{"formula": "tetragonal SnS(201) surface", "sg": "P41212, tetragonal", "xc": "ML-r²SCAN+rVV10", "IP [eV]": 4.9}
{"formula": "tetragonal Sn2Cu2O5(110) surface", "sg": "P42, tetragonal", "xc": "ML-r²SCAN+rVV10", "IP [eV]": 5.3}
{"formula": "orthorhombic ZnCl2(010) surface", "sg": "Ibam, orthorhombic", "xc": "ML-r²SCAN+rVV10", "IP [eV]": 8.2}
{"formula": "monoclinic HfCrKS4(101) surface", "sg": "P2/m, monoclinic", "xc": "ML-r2SCAN", "IP [eV]": 5.0}
{"formula": "orthorhombic MoSr2S4(010) surface", "sg": "Pbam, orthorhombic", "xc": "ML-r²SCAN+rVV10", "IP [eV]": 4.0}
{"formula": "monoclinic BaNa2Te2(012) surface", "sg": "Pm, monoclinic", "xc": "ML-r2SCAN", "IP [eV]": 4.5}
{"formula": "monoclinic Si2B2O7(001) surface", "sg": "P21/c, monoclinic", "xc": "ML-r2SCAN", "IP [eV]": 8.2}
{"formula": "Ag2Ge2Y2Se5S", "sg": "Pc", "case": "(010) surface", "xc": "ML-r2SCAN", "IP [eV]": 5.4}
{"formula": "rhombohedral MnSiF6(10-11) surface", "sg": "R-3, rhombohedral", "xc": "ML-r2SCAN", "IP [eV]": 7.7}
{"formula": "rhombohedral Sc2CAt2(0001) surface", "sg": "R-3m, rhombohedral", "xc": "ML-r²SCAN+rVV10", "IP [eV]": 4.8}
{"formula": "tetragonal Al2TeSe2(100) surface", "sg": "I41md, tetragonal", "xc": "ML-r²SCAN+rVV10", "IP [eV]": 5.6}
{"formula": "rhombohedral ScSb3Se6(001) surface", "sg": "R-3m, rhombohedral", "xc": "ML-r²SCAN+rVV10", "IP [eV]": 5.7}